Surrogate-model predictions

surrogate hybrid DFT (HSE06) predicts that N on Si's site next to interstitial vanadium (V, which isn't a vacancy) in diamond cubic Si [Fd-3m] has a binding energy of the complex for N_{Si}[1−] + vanadium_{i}[1+] ⇌ (N_{Si}-vanadium_{i})[0] (positive = bound) of 2.27 eV.
ML-estimated hybrid DFT (HSE06) predicts that Fe migration by the interstitial mechanism in SiC [F-43m] (3C, charge +1) has a migration barrier of 2.6 eV.
ML-predicted hybrid DFT (HSE06) gives a complex of a carbon-for-oxygen substitution and a cobalt interstitial in monoclinic hafnium oxide (remark: shallow levels aren't counted) a (5+/3+) thermodynamic transition level above the valence band edge of 2.21 eV.
estimated hybrid DFT (HSE06) predicts that Cl on O's site next to Sn on Al's site in alpha-Al2O3 [R-3c] (remark: shallow levels aren't counted) has a (2+/0) thermodynamic transition level above the valence band edge of 5.12 eV.